Surrogate-model predictions

crystal, space group, case, method, result
tetragonal ZrO2, -, "Mn interstitial, q = +4", ML-predicted r2SCAN, migration barrier 2.49 eV
Si, -, "mobile interstitial Ru [+2], diamond-cubic", surrogate r2SCAN, hopping barrier for long-range diffusion 1.24 eV
garnet Y3Al5O12, -, As interstitial with charge +3, ML-estimated HSE06, energy barrier for diffusion (excluding formation) 1.23 eV
WS2, P63/mmc, "migration of interstitial I, bulk 2H, charge -1", ML-HSE06, hopping barrier for long-range diffusion 1.1 eV
zinc-blende CdTe, -, Ru interstitial in charge state +1, ML-predicted HSE06, migration barrier 0.68 eV
LaAlO3, -, "Pd(i) with charge 0, rhombohedral", surrogate r2SCAN, migration barrier 1.06 eV
bixbyite Y2O3, -, Li_Y with a neighbouring V_Y with charge -5, ML-predicted r2SCAN, kinetic barrier to long-range diffusion 1.78 eV
Ge, Fd-3m, "Au migration by the interstitial mechanism, diamond-cubic, charge -1", ML-predicted HSE06, migration barrier 0.69 eV
SiC, F-43m, "interstitial Mg atoms with charge +2, 3C", ML-estimated r2SCAN, energy barrier for diffusion (excluding formation) 2.42 eV
HfO2, Pca21, "migration of interstitial silver, polar orthorhombic, charge +2", surrogate HSE06, energy barrier for diffusion (excluding formation) 1.74 eV
TiC, -, "substitutional Ag on the Ti sublattice diffusing with a Ti vacancy, rock-salt", estimated r2SCAN, migration barrier 4.82 eV
GaP, F-43m, "Bi interstitial in the +3 charge state, zinc-blende", surrogate r2SCAN, migration enthalpy 1.55 eV
BN, F-43m, "Cl migration by the vacancy mechanism, zinc-blende, on N's site, paired with a vacancy of N, charge +3", ML-predicted HSE06, hopping barrier for long-range diffusion 6.93 eV
C, Fd-3m, "Ni_i in the +1 charge state, diamond-cubic", ML-estimated r2SCAN, migration barrier 0.44 eV
AlAs, -, "0 state of Se_As with a neighbouring V_As, zinc-blende", ML-estimated r2SCAN, energy barrier for diffusion (excluding formation) 2.66 eV
TiO2, P42/mnm, "Lu migration by the interstitial mechanism, rutile, charge +3", estimated r2SCAN, migration barrier 1.64 eV
ZnTe, F-43m, "C on interstitial sites in charge state 0, zinc-blende", estimated HSE06, rate-limiting migration barrier 0.75 eV
InP, -, "interstitial vanadium diffusion, +4 charge state", ML-predicted r2SCAN, migration barrier 1.84 eV
GeO2, P42/mnm, "interstitial As diffusion, rutile, charge +5", ML-estimated r2SCAN, hopping barrier for long-range diffusion 1.3 eV
θ-Al2O3, -, 0 state of Fe in interstitial configuration, ML-predicted r2SCAN, migration barrier 0.28 eV